TaIrSi (space group Pnma) | ML-r2SCAN meta-GGA (remark: probably metallic, and in good metals electrons carry most of the heat) | theoretical minimum κL 1.09 W/m·K
Sc₈SbPSe₆ (space group I4/mmm, tetragonal) | ML-r2SCAN meta-GGA (remark: probably metallic, and in good metals electrons carry most of the heat) | theoretical minimum κL 0.87 W/m·K